Estimated by a model fitted to DFT

wurtzite ZnO (P63mc), C interstitial paired with a K interstitial by ML-predicted HSE06 (remark: shallow levels aren't counted) -> (+3/+2) level measured from the valence band maximum 0.55 eV
4H-SiC, B_C-Co_i complex by ML-HSE06 -> neutral complex dissociation energy 3.02 eV